crystal, space group, case, theory, remark, result
BaMgS2, Fdd2, -, ML-DFT-r2SCAN, -, ε(0) 11.2
AlZr5C6, C2/m, "neutral C vacancy, C-rich", ML-DFT-r2SCAN, -, energy of formation -0.20 eV
PaNi, I2_13, -, ML-DFT-r2SCAN, -, formation energy -0.26 eV/atom
phosphorus in nickel at 550 K, -, -, ML-DFT-r2SCAN, -, grain-boundary segregation free energy ΔG_seg -1.05 eV
Ag2SnSb (10-1) surface, C2/m, -, ML-DFT-r2SCAN, -, E_vac − EF 4.35 eV
Y3CuCd3Si2, P-62m, -, ML-DFT-r2SCAN, -, B0 84 GPa
TiNi3 contact to GaAs(100), -, -, ML-DFT-r2SCAN, -, interface energy 1.18 J/m2
potassium in rhodium at 700 K, -, -, ML-DFT-r2SCAN, -, grain-boundary segregation free energy ΔG_seg -1.71 eV
Sc2PaHg2Pt3Se3, Pbcm, (100) surface, ML-r²SCAN+rVV10, -, surface energy γ 0.70 J/m2
ScRh3Ga2 (0001) surface, P-3m1, -, ML-DFT-r2SCAN, -, surface energy γ 1.80 J/m2
ZnAl2P2S, P3m1, -, ML-DFT-r2SCAN, -, electronic dielectric constant 6.81
non-crystalline 90Al2O3-10Ta2O5 (mol%), -, -, ML-DFT-r2SCAN, a learned potential made the glass, low-frequency dielectric constant 9.6
Ag2FeGeS4, I-42m, "Ag migration by the interstitial mechanism, charge: 1, path: the easiest", ML-r²SCAN on a learned potential's paths, -, diffusion barrier 0.10 eV
Li2BeZnAs2, I-42d, -, ML-HSEsol, -, ε(0) 14.2
RbLaO(SO4), I-4, -, ML-DFT-HSE06, -, estimated energy gap 5.94 eV
CuGaZn6, Pmm2, -, ML-DFT-r2SCAN, -, B0 97 GPa